Estimated by a model fitted to DFT

| Formula | Theory | Remark | Result |
|---|---|---|---|
| Fm-3m DyH2(110) on Pnma NiSi(111) | ML-predicted r²SCAN+rVV10 | - | interface separation energy 2.59 J m-2 |
| Zr(10$\bar{1}$1) grown on PtCoO$_{2}$(0001) | ML-predicted r²SCAN+rVV10 | - | interface separation energy 6.91 J m-2 |
| Ce(001)/C(001) (diamond type) | ML-predicted r²SCAN+rVV10 | this method failed its lab check | work of interfacial separation per unit area 3.81 J m-2 |
| Pt$_{2}$Ge$_{3}$(100) grown on Ti$_{2}$AlN(0001) | ML-predicted r²SCAN+rVV10 | - | interface separation energy 4.14 J m-2 |